About these data: all values are estimated by a machine-learned model of the named method and are neither calculated nor measured. Some random noise has been added.

Modelling CdF2(111) (fluorite structure) coated with Pd(001), with a sheet density of 6.4e14 N atoms per cm² at the boundary (remark: not checked against measurements) with ML-r2SCAN, one finds that the relaxed separation energy per unit area is 0.44 J/m².
ML-r2SCAN puts the relaxed adhesion energy (work per area to split the interface, minimized over which surface keeps the impurity) for a film of Nb(110) on V2C(111) (ζ-Fe2N structure) with O at a coverage of 3/4 ML at the interface (remark: not checked against measurements) at about 2.3 J/m².
Checked the ML-HSE06 defect-pair binding energy (all species neutral, positive for attraction) for SiGe, ordered as zinc blende (the real alloy is random) with Pd at a site normally held by Si sitting right next to the Sr-on-Si substitution and got 1.4 eV.
The table lists the ML-HSE06 binding energy (neutral pair relative to its separate neutral parts, positive if bound) for the nearest-neighbour configuration of the N_Si substitutional defect and a single In atom replacing Ge in SiGe, ordered as zinc blende (the real alloy is random) as about 2.3 eV.
For the interface between RuAl(110) and orthorhombic perovskite-type YAlO3(100) containing S at 3/4 monolayer coverage (remark: not checked against measurements), the relaxed adhesion energy (work per area to split the interface, minimized over which surface keeps the impurity) expected from ML-r2SCAN is 0.32 J/m2.
